Machine-learned estimates follow: all values approximate what the named method would give, and none is a calculation or measurement. Some random noise has been added.

Going by surrogate r2SCAN+rVV10, the relaxed work of separation (impurity left on the energetically preferred surface) for Co(0001) on X1 oxyorthosilicate-type La2SiO5(100) with 8.6 atoms/nm² of H where the two meet (remark: this method failed a lab check: a work of adhesion's change between two substrates) should be 0.6 J/m².
The surrogate r2SCAN functional places the best-site segregation energy for the B_i defect at the interface between Co (hcp) and SiGe(110) (remark: an idealized interface) at about -4.3 eV.
In the case of an extra Ti atom between lattice sites bound to the Sn4V cluster in Si (Fd-3m), the neutral-interstitial binding energy from surrogate HSE06 is 1.2 eV.
Entry for Ga substituting for Ge where Ti2Cu3 meets Ge(001) (remark: an idealized interface): surrogate r2SCAN solute segregation energy (energy with the dopant at its preferred interface site less that with it in the semiconductor) = -0.6 eV.
Within surrogate r2SCAN, the segregation energy (energy change on moving the dopant from inside the semiconductor to its most stable interface site) for a single P atom replacing Si at the interface of Si(001) with an overlayer of ScCu (remark: an idealized interface) comes to about -0.8 eV.
At the surrogate HSE06 level, the pairing energy (isolated neutral defects minus neutral pair, positive if bound) for GaAs in which a single Ga vacancy has captured interstitial Co is 4.0 eV.
Here the pair binding strength (energy by which the neutral pair lies below its separate neutral constituents) for interstitial Ta with a single Cu atom replacing Si as its nearest neighbour in silicon is given by surrogate HSE06 as 2.95 eV.
In the surrogate HSE06 description of an added Ti atom on top of the layer paired with Cl on the S sublattice at nearest-neighbour distance in monolayer MoS2, the binding energy (drop in energy from two distant neutral defects to one neutral pair) is about 3.1 eV.
Surrogate r2SCAN predicts the best-site segregation energy for As occupying one Si site at the interface of Si(001) with an overlayer of amorphous Zr0.6Tm0.4O1.54N0.17 (remark: an idealized interface; a learned potential made the glass) to be about -1.0 eV.
Our surrogate HSE06 estimate of the pair binding energy (neutral charge states, negative if unbound) for silicon with an extra Cr atom between lattice sites sitting right next to interstitial H is 1.58 eV.
